compound & symmetry & system & method & remark & result \\
\hline
Bi$_4$Nb$_2$O$_{11}$ & P$\bar{1}$ & (010) surface plane, from the bulk band edges & ML-r²SCAN & - & ionisation energy 5.65 eV \\
Ba$_2$Nb$_{15}$In$_2$ & Fmmm & - & ML-r²SCAN & - & estimated E$_g$ 0.00 eV \\
Mg(0001)/Sb$_2$Te$_2$Se(0001) & - & - & ML-r²SCAN+rVV10 with HSE06 band edges & this method failed a lab check & Schottky barrier to the conduction band -0.37 eV \\
KTaO$_3$/AgTaO$_3$ heterostructure on a (001) LaAlO$_3$ substrate & - & - & an ML model of a dielectric-dependent hybrid+SOC & this method failed a lab check & valence-band offset (KTaO$_3$ minus AgTaO$_3$) -1.02 eV \\
U$_2$Ru$_2$Sn & Im$\bar{3}$m & - & ML-r²SCAN & - & Drude plasma energy ħΩ_p 2.63 eV \\
ordered ZnSn$_{0.5}$Si$_{0.5}$Sb$_2$ & No. 44 & - & ML-HSE06 & - & estimated E$_g$ 0.21 eV \\
RhTaO$_4$ & Pna2$_1$ & - & ML-r²SCAN & - & m$_h$ 4.0 m₀ \\
Al$_{0.375}$Ga$_{0.625}$P$_{0.5}$Sb$_{0.5}$/In$_{0.0625}$Al$_{0.1875}$Ga$_{0.75}$As$_{0.625}$P$_{0.375}$ heterostructure on a (110) AlP substrate & - & - & ML-HSE06+SOC & this method failed a lab check & valence-band offset (Al$_{0.375}$Ga$_{0.625}$P$_{0.5}$Sb$_{0.5}$ minus In$_{0.0625}$Al$_{0.1875}$Ga$_{0.75}$As$_{0.625}$P$_{0.375}$) 0.58 eV \\
BL HgBi$_2$S$_4$ & - & - & ML-r²SCAN+rVV10 & this method failed a lab check & interfacial work of separation 0.501 J/m^2 \\
Co(0001)/CdF$_2$(110) interface & - & - & ML-r²SCAN+rVV10 & this method failed a lab check & ideal work of separation (W$_{sep}$) 1.23 J/m^2 \\
Pb4Sn11VTe16 & Cm & Pb and V on each other's sites, charge: 0 & ML-r²SCAN & - & energy required to interchange two atoms on nearby lattice sites 0.32 eV \\
Zr$_5$Hg$_2$Si & I4/mmm & (114) surface plane & ML-r²SCAN & - & work function Φ 4.00 eV \\
KCa$_2$LaF$_8$ & I4/mmm & - & ML-r²SCAN & - & r2SCAN-BTE orientationally averaged lattice thermal conductivity at 300 K in the isotopically pure limit 3.5 W/(m·K) \\
PtSb$_8$ & I4/mmm & (411) surface plane & ML-r²SCAN & - & γ$_{surf}$ 0.32 J/m^2 \\
Hf$_3$SiPON & Cmm2 & - & ML-HSE06 & - & estimated E$_g$ 0.00 eV \\
FeP & F$\bar{4}$3m & Fe vacancy ($\mathrm{V_{Fe}}$), in the growth limit that most favours this defect & ML-r²SCAN with HSE06 band edges & further charges may be stable & formation energy ΔE$_f$ with the Fermi level at the center of the bandgap 1.86 eV \\
Rh(001)/BeAl$_2$O$_4$(101) interface & - & - & ML-r²SCAN+rVV10 with HSE06 band edges & - & Schottky barrier to the conduction band 4.92 eV \\
HfO$_2$-GeO$_2$ glass (molar ratio 90:10) & - & - & ML-r²SCAN with HSE06's shift & a learned potential made the glass; this method failed a lab check & estimated optical band gap E$_g$ from the Tauc plot 5.37 eV \\
RbAgF$_2$ & Pmc2$_1$ & - & ML-r²SCAN & - & estimated E$_g$ 1.73 eV \\
Hf$_3$TiSn$_3$GeO$_{16}$ & Imm2 & (010) surface plane & ML-r²SCAN & - & ionisation energy 7.75 eV \\
Sr$_5$VO$_6$ & C2/m & (131) surface plane & ML-r²SCAN+U & - & γ$_{surf}$ 0.57 J/m^2 \\
ZrO$_2$–TiO$_2$–GeO$_2$ glass (52 mol% ZrO$_2$, 39 mol% TiO$_2$, 9 mol% GeO$_2$) & - & - & ML-r²SCAN & a learned potential made the glass & static k value 23.4 \\
CaAgTaSe4 & P21/m & - & ML-r²SCAN+rVV10 & - & enthalpy of formation -1.03 eV/atom \\
Zr3TiO8 & I-42m & - & ML-r²SCAN & - & average linear thermal expansivity at T = 300 K 9.4 ×10⁻⁶ K⁻¹ \\
Cs$_2$AgF$_6$ & P4$_2$/mnm & - & ML-HSE06 & - & estimated E$_g$ 1.97 eV \\
amorphous Ge25Sb3Se32Te40 & - & - & ML-r²SCAN+rVV10 & a learned potential made the glass & mass density ρ$_m$ 4.93 g/cm³ \\
CrTi$_{17}$O$_{36}$ & Cm & (001) surface plane & ML-r²SCAN & - & ionisation energy 6.34 eV \\
GeSbSe & P2221 & (021) surface, from the bulk band edges & ML-HSE06 & - & ionisation energy 5.45 eV \\
Sr$_2$CrCu$_6$Ni$_3$Ge$_4$ & P$\bar{3}$m1 & - & ML-r²SCAN & - & bulk modulus B$_0$ 92 GPa \\
face-centered cubic Zn & - & Zn vacancy hopping, path: the easiest & ML-r²SCAN on a learned potential's paths & - & barrier height for migration 0.24 eV \\
GaAs$_{0.5}$Sb$_{0.5}$/In$_{0.8125}$Ga$_{0.1875}$As$_{0.625}$P$_{0.375}$ heterostructure on a (001) Zn$_{0.25}$Cd$_{0.75}$Se substrate & - & - & ML-HSE06+SOC & this method failed a lab check & conduction-band offset (In$_{0.8125}$Ga$_{0.1875}$As$_{0.625}$P$_{0.375}$ minus GaAs$_{0.5}$Sb$_{0.5}$) -0.36 eV \\
LiCa$_2$GeN$_3$ & P2$_1$/c & - & ML-r²SCAN & without LO-TO splitting & highest phonon wavenumber at q = 0 (without LO–TO splitting) 760 cm⁻¹ \\